# Predictions of a model fitted to DFT (not first-principles results)

| crystal | symmetry | functional | result |
|---|---|---|---|
| Sr$_{3}$Li$_{3}$Zn$_{6}$OF$_{19}$ | P$\bar{3}$1m | ML-PBEsol+U | electronic permittivity 2.48 |
| BaDy$_{2}$O$_{4}$ | Pnma | ML-r²SCAN | electron effective mass 0.67 m_e |